Surrogate-model predictions

Cmcm ZrSi(111) on C2/m As2Te3(100)
functional: surrogate r2SCAN+rVV10
remark: this method failed a lab check: work of separation
ideal work of separation: 0.75 J m-2

Fm-3m lithium telluride (111) with a P4/nmm PrSF(001) overlayer
functional: surrogate r2SCAN+rVV10
ideal work of separation: 0.48 J m-2